| crystal | symmetry | system | method | remark | result |
|---|---|---|---|---|---|
| ZrMo2O6 | Pbcn | interstitial Zr | ML-hybrid DFT (HSE06) | further charges may be stable | (+/0) level relative to the valence band maximum 1.53 eV |
| KNbO3/LaAl0.75Lu0.25O3 on SrSnO3(001) | - | - | an ML model of a dielectric-dependent hybrid+SOC | this method failed a lab check | valence band lineup (KNbO₃ measured from LaAl₀.₇₅Lu₀.₂₅O₃) -0.03 eV |